Rough figures, taken from calculations and perturbed at random

| Formula | Symmetry | Case | Method | Remark | Result |
|---|---|---|---|---|---|
| anatase TiO2 | - | Y-on-Ti substitution directly beside H at an interstitial site | approximate HSE06 | - | binding energy for Y_Ti(0) + H_i(+1) → Y_Ti–H_i(+1) 0.65 eV |
| hexagonal GaN | - | extra, interstitial lithium atom beside a cadmium atom occupying a gallium site | approximate HSE06 | - | equilibrium binding energy at the conduction band's bottom 0.66 eV |
| monoclinic HfO2 | P21/c | In on Hf's site next to Ti on Hf's site | approximate HSE06 | the host may rearrange around In_Hf–Ti_Hf(+1); the host may rearrange around In_Hf(+1) | pair binding energy (In_Hf(+1) + Ti_Hf(0) → In_Hf–Ti_Hf(+1)) 0.41 eV |
| diamond cubic Si | Fd-3m | substitutional Ga on the Si sublattice paired with N on the Si site | approximate HSE06 | - | binding energy of the 0 complex 1.16 eV |
| 4H-SiC | P63mc | As_Si-O_C complex | approximate HSE06 | - | binding energy in the neutral charge state 1.49 eV |
| molybdenite (MoS2) | P63/mmc | complex of substitutional N on the S site and substitutional C on the S site at nearest-neighbour separation | approximate HSE06 | - | reaction energy gain for C_S(0) + N_S(-1) → C_S–N_S(-1) 1.23 eV |
| bixbyite In2O3 | - | nearest-neighbor pair of an O interstitial and a Ti atom occupying an In site | approximate HSE06 | - | energy released by the reaction Ti_In(+1) + O_i(+1) → Ti_In–O_i(+2) 0.32 eV |
| Hf0.5Zr0.5O2 in hafnia's polar orthorhombic form, with Hf and Zr in alternate (001) planes | - | N in place of one O atom paired with Ta replacing a Hf atom | approximate HSE06 | - | binding energy (positive if they attract) (Fermi level at mid-gap) 0.39 eV |
| SiGe, ordered as zinc blende (the real alloy is random) | - | phosphorus substituting for germanium paired with an extra, interstitial hydrogen atom | approximate HSE06 | - | binding energy for E_F pinned at the valence band's top -0.03 eV |
| CuAu-I ordered InGaAs2 | - | Si_In-V_In pair, an ordered alloy | approximate HSE06 | v_In can rearrange into a lower defect | energy released by the reaction Si_In(+1) + v_In(-2) → Si_In–v_In(-1) 0.44 eV |
| bixbyite Y2O3 | - | Ca_Y-V_Y pair | approximate HSE06 | the host may rearrange around Ca_Y–v_Y(+1); the host may rearrange around v_Y(+2); a lower state of v_Y(+2) may be missing | pair binding energy (Ca_Y(-1) + v_Y(+2) → Ca_Y–v_Y(+1)) 0.74 eV |
| β-Ga2O3 | - | Zr in place of one Ga atom beside Li at a Ga site | approximate HSE06 | - | binding energy of the +2 complex -0.18 eV |
| α-quartz SiO2 | - | Hf_Si-V_Si pair | approximate HSE06 | a lower state of Hf_Si–v_Si(+1) may be missing; Hf_Si–v_Si can rearrange into a lower defect | energy gain upon Hf_Si(0) + v_Si(0) + h⁺ → Hf_Si–v_Si(+1) 2.94 eV |
| tetragonal SnO | - | N atom occupying an O site paired with a Sn vacancy | approximate HSE06 | - | binding energy (attraction positive) for N_O(-1) + v_Sn(-2) → N_O–v_Sn(-3) -1.2 eV |
| rock-salt MgO | - | B_Mg-Sc_Mg complex | approximate HSE06 | - | binding energy (positive if they attract) (B_Mg(-1) + Sc_Mg(0) → B_Mg–Sc_Mg(-1)) 1.35 eV |
| zinc-blende InP | F-43m | C-on-P substitution immediately neighbouring the C_P substitutional defect | approximate HSE06 | the host may rearrange around C_P–C_P(0) | neutral complex dissociation energy 0.8 eV |